Machine-learning estimates, not calculations

According to surrogate HSE06, the Cd-Li pair (Cd_Al–Li_Al) in sapphire (alumina) (remark: shallow levels aren't counted) has a (-1/0) defect level above the top of the valence band of 1.25 eV.
According to estimated HSE06, the Ga-vacancy pair (Ga_In–V_Ga) in IGZO (space group P2/m) (atomically ordered alloy) has an association energy for Ga_In^0 + V_Ga^-2 → (Ga_In-V_Ga)^-2 (positive = bound) of 0.11 eV.
At the estimated HSE06 level, the B-Cl pair (B_Al–Cl_N) in wurtzite aluminum nitride (remark: shallow levels aren't counted) shows a (0/+1) defect level below the bottom of the conduction band of 0.96 eV.
At the ML-HSE06 level, Si on Hf's site next to Te on O's site in HfO2 (space group Pca21) shows an association energy for E_F = E_v + E_g/2 (positive = bound) of 1.98 eV.
According to ML-predicted HSE06, the Cd-Lu pair (Cd_Mg–Lu_Mg) in rock salt magnesium oxide has an association energy for Cd_Mg^-1 + Lu_Mg^0 → (Cd_Mg-Lu_Mg)^-1 (positive = bound) of 0.66 eV.
According to ML-estimated HSE06, the B-In pair (B_Si–In_C) in 4H-silicon carbide (space group P63mc) (remark: shallow levels aren't counted) has a (+1/+2) defect level above the top of the valence band of 0.14 eV.
At the surrogate HSE06 level, the Si-F pair (Si_Sn–F_i) in rutile tin dioxide shows an association energy for neutral pair from neutral constituents (positive = bound) of 0.76 eV.
At the ML-estimated HSE06 level, the Mg-Ni pair (Mg_In–Ni_In) in zinc blende indium phosphide (space group F-43m) shows an association energy for Mg_In^-1 + Ni_In^+1 → (Mg_In-Ni_In)^0 (positive = bound) of 0.31 eV.
According to ML-estimated HSE06, Lu on W's site next to a vacancy of Se in 2H-WSe2 (space group P63/mmc) has an association energy for neutral pair from neutral constituents (positive = bound) of 1.03 eV.
According to ML-HSE06, P on O's site next to interstitial Fe in monoclinic ZrO2 (space group P21/c) (remark: shallow levels aren't counted) has a (-1/0) defect level above the top of the valence band of 3.98 eV.
According to ML-predicted r2SCAN, Si diffusing interstitially in zinc blende boron arsenide (neutral charge state) has a migration barrier of 1.28 eV.
At the ML-HSE06 level, Mn diffusing interstitially in α-quartz germanium dioxide (3+ charge state) shows a migration barrier of 0.4 eV.
At the estimated HSE06 level, F on O's site next to W on Sc's site in cubic Sc2O3 (space group Ia-3) (remark: shallow levels aren't counted) shows a (+2/+3) defect level above the top of the valence band of 2.8 eV.
At the ML-estimated HSE06 level, the Mg-vacancy pair (Mg_Si–V_N) in sinoite (disilicon dinitride oxide) shows an association energy for Mg_Si^-2 + V_N^0 → (Mg_Si-V_N)^-2 (positive = bound) of 1.26 eV.
According to estimated HSE06, the Be-Cu pair (Be_B–Cu_i) in hexagonal boron nitride has an association energy for Be_B^-1 + Cu_i^+2 → (Be_B-Cu_i)^+1 (positive = bound) of 2.95 eV.
According to ML-predicted HSE06, the B-Na pair (B_Ge–Na_i) in alpha-germanium has an association energy for B_Ge^-1 + Na_i^+1 → (B_Ge-Na_i)^0 (positive = bound) of 0.26 eV.